Within ML-r2SCAN with spin–orbit coupling, YbOBr (P4/nmm) is found to have a r2SCAN gap with the coupling of 0.38 eV.
Within ML-r2SCAN with spin–orbit coupling, ErYB$_2$SeS$_2$O$_8$ (Cc) (remark: 4f levels left out) is found to have a r2SCAN gap with the coupling of 2.52 eV.
LaHgIO6 (P312) was studied in ML-r2SCAN with spin–orbit coupling, where its r2SCAN gap with the coupling equals 2.07 eV.
ordered Sr$_{0.25}$Ca$_{0.75}$Lu$_2$O$_4$ (Pm) was studied in ML-r2SCAN with spin–orbit coupling, where its r2SCAN gap with the coupling equals 4.06 eV.
Within ML-r2SCAN with spin–orbit coupling, SbBi4HC13O13 (Cc) is found to have a r2SCAN gap with the coupling of 2.26 eV.
Li3BiBr6 (C2) was studied in ML-r2SCAN with spin–orbit coupling, where its r2SCAN gap with the coupling equals 2.70 eV.
Within ML-r2SCAN with spin–orbit coupling, Cu$_2$GeO$_5$ (R$\bar{3}$m) is found to have a r2SCAN gap with the coupling of 0.67 eV.
Within ML-r2SCAN with spin–orbit coupling, NbTi$_2$BiO$_8$ (C2/m) is found to have a r2SCAN gap with the coupling of 2.22 eV.
Within ML-r2SCAN with spin–orbit coupling, Mg2ZnS3 (Cmc21) is found to have a r2SCAN gap with the coupling of 3.71 eV.
Within ML-r2SCAN with spin–orbit coupling, Ca4P2Se (Fd-3m) is found to have a r2SCAN gap with the coupling of 1.85 eV.
AlZn$_2$CuS$_4$ (I$\bar{4}$) was studied in ML-r2SCAN with spin–orbit coupling, where its r2SCAN gap with the coupling equals 2.18 eV.
Al$_3$InBaO$_7$ (Cmm2) was studied in ML-r2SCAN with spin–orbit coupling, where its r2SCAN gap with the coupling equals 4.07 eV.
PaErPb$_2$S$_6$ (R3) was studied in ML-r2SCAN with spin–orbit coupling (remark: 4f levels left out), where its r2SCAN gap with the coupling equals 1.55 eV.
Within ML-r2SCAN with spin–orbit coupling, SrInIO6 (P312) is found to have a r2SCAN gap with the coupling of 2.97 eV.
Within ML-r2SCAN with spin–orbit coupling, Rb5AuBi2 (P21) is found to have a r2SCAN gap with the coupling of 0.59 eV.
Within ML-r2SCAN with spin–orbit coupling, C$_7$H$_{15}$ClF$_2$O (P2$_1$) is found to have a r2SCAN gap with the coupling of 6.15 eV.
Within ML-r2SCAN with spin–orbit coupling, RhAsSe (R3) is found to have a r2SCAN gap with the coupling of 0.91 eV.
Within ML-r2SCAN with spin–orbit coupling, Na4TlAgSbCCl12 (P-1) is found to have a r2SCAN gap with the coupling of 0.63 eV.
Within ML-r2SCAN with spin–orbit coupling, Cs4K3Rb3Br10 (P3m1) is found to have a r2SCAN gap with the coupling of 4.54 eV.
Within ML-r2SCAN with spin–orbit coupling, TiCaN$_2$ (P2$_1$/c) is found to have a r2SCAN gap with the coupling of 2.09 eV.
C$_{14}$H$_{18}$Cl$_2$Br$_2$O$_2$Ti (Cc) was studied in ML-r2SCAN with spin–orbit coupling, where its r2SCAN gap with the coupling equals 2.67 eV.
Within ML-r2SCAN with spin–orbit coupling, In$_3$AgAs$_2$Se$_2$ (P$\bar{4}$m2) is found to have a r2SCAN gap with the coupling of 0.04 eV.
Hg$_3$Ba$_3$Ge$_3$Se$_{10}$O$_2$ (Pmn2$_1$) was studied in ML-r2SCAN with spin–orbit coupling, where its r2SCAN gap with the coupling equals 1.58 eV.
Within ML-r2SCAN with spin–orbit coupling, ordered BSe$_{0.9375}$S$_{0.0625}$ (C2/c) is found to have a r2SCAN gap with the coupling of 2.01 eV.